- Zn2Fe4P2O13 in Fdd2: ML-r2SCAN+U (remark: without LO-TO splitting) highest-frequency Γ mode without LO–TO splitting 1052 cm^-1
- Ca2TaAlPd2Pb in Cmcm: ML-r²SCAN (remark: without LO-TO splitting) highest-frequency Γ mode without LO–TO splitting 316 cm^-1
- Ba3As14 in R-3m: ML-r²SCAN (remark: without LO-TO splitting) highest-frequency Γ mode without LO–TO splitting 265 cm^-1
- In14Ge15S4O35 in C2/m: ML-r2SCAN+rVV10 (remark: without LO-TO splitting) highest-frequency Γ mode without LO–TO splitting 793 cm^-1
- ZrWS2O2 in C2/m: ML-r²SCAN (remark: without LO-TO splitting) highest-frequency Γ mode without LO–TO splitting 649 cm^-1
- ZrVRe in Imma: ML-r²SCAN (remark: without LO-TO splitting) highest-frequency Γ mode without LO–TO splitting 334 cm^-1
- LiCa3Y3Lu in Pm: ML-r²SCAN (remark: without LO-TO splitting) highest-frequency Γ mode without LO–TO splitting 250 cm^-1
- Ba9As2Se6 in C2/m: ML-r2SCAN+rVV10 (remark: without LO-TO splitting) highest-frequency Γ mode without LO–TO splitting 153 cm^-1
- KThAgAs2 in P-3m1: ML-HSEsol (remark: without LO-TO splitting) highest-frequency Γ mode without LO–TO splitting 190 cm^-1
- Cs4TlF5 in I4: ML-r²SCAN (remark: without LO-TO splitting) highest-frequency Γ mode without LO–TO splitting 255 cm^-1
- NdAc3Be4O10 in R3: ML-r²SCAN (remark: without LO-TO splitting) highest-frequency Γ mode without LO–TO splitting 878 cm^-1
- Ga4Gd6O15 in R3: ML-r²SCAN (remark: without LO-TO splitting) highest-frequency Γ mode without LO–TO splitting 728 cm^-1
- RhSn2 in P-3m1: ML-r2SCAN+rVV10 (remark: without LO-TO splitting) highest-frequency Γ mode without LO–TO splitting 184 cm^-1
- RbMgTa3WO11 in P-1: ML-r²SCAN (remark: without LO-TO splitting) highest-frequency Γ mode without LO–TO splitting 882 cm^-1
- Sr8V3CoO16 in C2/m: ML-r2SCAN+U (remark: without LO-TO splitting) highest-frequency Γ mode without LO–TO splitting 789 cm^-1
- Sr3Sc2Bi4 in C2/m: ML-r2SCAN+rVV10 (remark: without LO-TO splitting) highest-frequency Γ mode without LO–TO splitting 234 cm^-1
- Lu16O23 in P63mc: ML-r²SCAN (remark: without LO-TO splitting) highest-frequency Γ mode without LO–TO splitting 663 cm^-1
- Hf2SnPdO8 in C2/m: ML-B3LYP (remark: without LO-TO splitting) highest-frequency Γ mode without LO–TO splitting 775 cm^-1
- Cr2GaO in P63/mmc: ML-r²SCAN (remark: without LO-TO splitting) highest-frequency Γ mode without LO–TO splitting 500 cm^-1
- CuAlSnS4 in I-4: ML-r²SCAN (remark: without LO-TO splitting) highest-frequency Γ mode without LO–TO splitting 429 cm^-1
- ZrMo6Se8 in R-3: ML-r²SCAN (remark: without LO-TO splitting) highest-frequency Γ mode without LO–TO splitting 314 cm^-1
- Hf2SeS3 in C2/m: ML-r2SCAN+rVV10 (remark: without LO-TO splitting) highest-frequency Γ mode without LO–TO splitting 321 cm^-1
- NaBaCrF6 in P21/c: ML-r2SCAN+U (remark: without LO-TO splitting) highest-frequency Γ mode without LO–TO splitting 595 cm^-1
- Cd2LaGa3HfSi2O14 in C2: ML-HSE (remark: without LO-TO splitting) highest-frequency Γ mode without LO–TO splitting 1005 cm^-1